# Output of a DFT surrogate for real and hypothetical materials (not calculations)

Si14Sn8MoO47 (P3m1) / ML-r²SCAN / gravimetric heat capacity at constant volume (298 K) 0.521 kJ/(kg K)
BiRuS (P21/c) / ML-r²SCAN / gravimetric heat capacity at constant volume (298 K) 0.198 kJ/(kg K)
SrAgAl3 (Cmcm) / ML-r²SCAN / gravimetric heat capacity at constant volume (298 K) 0.420 kJ/(kg K)
Sc3MgSe2 (Immm) / ML-r²SCAN / gravimetric heat capacity at constant volume (298 K) 0.446 kJ/(kg K)
CrTcF6 (C2/m) / ML-r2SCAN+U / gravimetric heat capacity at constant volume (298 K) 0.607 kJ/(kg K)
InOF (indium oxide fluoride) (R-3m) / ML-r²SCAN / gravimetric heat capacity at constant volume (298 K) 0.409 kJ/(kg K)
FeSc(NbO4)2 (Cmmm) / ML-r2SCAN+U / gravimetric heat capacity at constant volume (298 K) 0.550 kJ/(kg K)
Al2SiTe (P3) / ML-r2SCAN+rVV10 / gravimetric heat capacity at constant volume (298 K) 0.419 kJ/(kg K)
Ba5SmSc4AgTe13 (P-1) / ML-r2SCAN+rVV10 / gravimetric heat capacity at constant volume (298 K) 0.209 kJ/(kg K)
Cs3Pt2 (Pmma) / ML-r²SCAN / gravimetric heat capacity at constant volume (298 K) 0.156 kJ/(kg K)
K2Sm2B2TeO10 (P21/c) / ML-r²SCAN / gravimetric heat capacity at constant volume (298 K) 0.438 kJ/(kg K)
Th10Hf5TiO32 (P2) / ML-r²SCAN / gravimetric heat capacity at constant volume (298 K) 0.260 kJ/(kg K)
ScLu2C3 (Immm) / ML-r²SCAN / gravimetric heat capacity at constant volume (298 K) 0.269 kJ/(kg K)
Mg4B6O12S (I-43m) / ML-r²SCAN / gravimetric heat capacity at constant volume (298 K) 0.824 kJ/(kg K)
Gd2TiO5 (Cm) / ML-r²SCAN / gravimetric heat capacity at constant volume (298 K) 0.353 kJ/(kg K)
ZnGa2Se3S (P1) / ML-r²SCAN / gravimetric heat capacity at constant volume (298 K) 0.343 kJ/(kg K)
Cu3Si4B3S12 (I-42d) / ML-r²SCAN / gravimetric heat capacity at constant volume (298 K) 0.607 kJ/(kg K)
SnTe2 (tin ditelluride) (I-42d) / ML-r2SCAN+rVV10 / gravimetric heat capacity at constant volume (298 K) 0.194 kJ/(kg K)
CeAg3Cl7 (Cm) / ML-r2SCAN+rVV10 / gravimetric heat capacity at constant volume (298 K) 0.367 kJ/(kg K)
TlCu3S2 (I-4m2) / ML-r2SCAN+rVV10 / gravimetric heat capacity at constant volume (298 K) 0.302 kJ/(kg K)
SrNi(PO4)2 (P-3) / ML-r2SCAN+U / gravimetric heat capacity at constant volume (298 K) 0.584 kJ/(kg K)
Ba(ClO4)2 (barium perchlorate) (Fddd) / ML-r2SCAN+rVV10 / gravimetric heat capacity at constant volume (298 K) 0.531 kJ/(kg K)
Fr2TcCl6 (Fm-3m) / ML-r2SCAN+rVV10 / gravimetric heat capacity at constant volume (298 K) 0.286 kJ/(kg K)
Li4Al3Ga3Ag2S12 (I-4) / ML-r²SCAN / gravimetric heat capacity at constant volume (298 K) 0.563 kJ/(kg K)